## Bi<sub>2</sub>RhCo(010) in Pmm2, orthorhombic
ML-r²SCAN results
E<sub>ad</sub> of O using r²SCAN: 1.22 eV

## amorphous As82Sc18 oxynitride with 32% N
ML-r²SCAN results
remark: a learned potential made the glass
predicted E<sub>g</sub> (with band tails): 2.56 eV

## Be<sub>2</sub>Ge<sub>3</sub>O<sub>8</sub> in P2<sub>1</sub>/c, monoclinic
ML-r²SCAN results
E<sub>form</sub>: -2.12 eV/atom

## Pm-3m LaCd(100) on top of Pm-3m Ca<sub>3</sub>BiN(110)
ML-r2SCAN+rVV10 results
remark: this method failed a lab check
work of separation: 1.15 J m⁻²

## Ba<sub>6</sub>Al<sub>9</sub>AsPd<sub>8</sub> in P2/m, monoclinic
ML-r2SCAN+rVV10 results
ω<sub>p</sub>: 2.90 eV

## ZrPdO<sub>3</sub> in P-1, triclinic
ML-r²SCAN results
bulk modulus B: 162 GPa

## TmRhAl4 in Amm2, #38
ML-r²SCAN results
modulus of rigidity: 65 GPa

## NbHfN<sub>3</sub> in R3c, rhombohedral, neutral Va<sub>N</sub>, under nitrogen-rich conditions
ML-r²SCAN results
energy of formation: 3.09 eV

## CsAs<sub>2</sub>Se<sub>3</sub> in Pnma, orthorhombic, Br<sub>Se</sub>
ML-HSE results
remark: further charges may be stable
(+1/0) thermodynamic transition level above the valence band edge: 1.30 eV

## Al<sub>x</sub>Zr<sub>1−x</sub>O<sub>2</sub> (x = 0.9)/1L-MoSe<sub>2</sub>
ML-r2SCAN with hybrid band edges results
remark: a learned potential made the glass; this method failed a lab check
conduction band step from MoSe<sub>2</sub> to Al<sub>0.9</sub>Zr<sub>0.1</sub>O<sub>2</sub>: 1.73 eV

## amorphous Si74Na12P9Cu5 oxide
ML-r2SCAN+rVV10 results
remark: a learned potential made the glass
elastic modulus: 58 GPa

## glassy Ge<sub>25</sub>Te<sub>69</sub>Se<sub>6</sub>
ML-r2SCAN+rVV10 results
remark: a learned potential made the glass
ΔE<sub>form</sub>: 0.05 eV/atom

## La3MgPd12 in P4/mmm
ML-r²SCAN results
ω<sub>p</sub>: 3.62 eV

## Ba<sub>3</sub>Li<sub>4</sub>Ge<sub>2</sub>N<sub>6</sub> in C2/m, monoclinic
ML-r2SCANh results
high-frequency dielectric constant ε<sub>∞</sub>: 5.22

## ZnRu in Pm-3m, cubic
ML-r²SCAN results
E<sub>form</sub>: 0.06 eV/atom

## BaNi4Mo in F-43m
ML-r²SCAN results
mean linear CTE at 300 K: 14.0 ppm/K